crystal; symmetry; case; functional; remark; result
In2RhGa (111) surface; Cmmm, orthorhombic; -; ML-DFT-PBEsol; -; specific surface energy 0.84 J/m^2
Rh2Zn2Al5Ti; Pmc2_1, orthorhombic; -; ML-DFT (r2SCAN); -; heat of formation -0.56 eV/atom
Mo(110) on a KCl(110) (rock salt type) substrate; -; -; ML-r²SCAN+rVV10 with HSE06 band edges; -; electron Schottky barrier 1.83 eV
strontium in platinum at 450 K; -; -; ML-DFT (r2SCAN); -; ΔG_seg (bulk → GB) -1.55 eV
Rb2Si4O9 (11-20) surface; P31m, trigonal; from the bulk band edges; ML-hybrid DFT (HSE06); -; E_vac − E_VBM 8.12 eV
A15 W(100)/monoclinic SrGeO3(10-1) interface; -; -; ML-r²SCAN+rVV10 with HSE06 band edges; this method failed a lab check; electron Schottky barrier 0.80 eV
ordered MgSe0.75S0.25 (11-20) surface; R3m, rhombohedral; -; ML-DFT (r2SCAN); -; E_vac − E_VBM 6.47 eV
TiAcAsO2; Cmcm, orthorhombic; titanium–actinium anti-site defect pair, charge: 0; ML-DFT (r2SCAN); -; site-exchange energy for two neighboring atoms 4.77 eV
amorphous Ti56Si21Mg13Y10 oxide; -; -; ML-DFT (r2SCAN); a learned potential made the glass; energy of formation -3.02 eV/atom
a-Er0.7Zn0.3O1.16N0.13/GaN; -; -; ML-r²SCAN with hybrid band edges; "a learned potential made the glass; this method failed a lab check; 4f levels left out"; conduction-band offset (Er0.7Zn0.3O1.16N0.13 minus GaN) 0.77 eV
La0.8Si0.15Sr0.05Ox glass; -; -; ML-DFT (r2SCAN); a learned potential made the glass; static k value 22.8
RaAs2O6; Pmma; -; ML-hybrid DFT (HSE06); -; predicted energy gap 3.58 eV
Sm5Ir2Bi; I4/mcm; -; ML-DFT (r2SCAN); -; heat of formation -0.83 eV/atom
Ti7CrZn8N16 (010) surface; P1, triclinic; -; ML-DFT (r2SCAN); -; specific surface energy 1.60 J/m^2
tetragonal Na2HgO2(110) on a cubic LaAlO3(100) substrate; -; -; ML-r²SCAN+rVV10 with HSE06 band edges; -; valence-band offset (Na2HgO2 minus LaAlO3) -0.32 eV
SnV4C2 (130) surface; Cmcm, orthorhombic; -; ML-RPBE; -; RPBE adsorption energy of CO -1.72 eV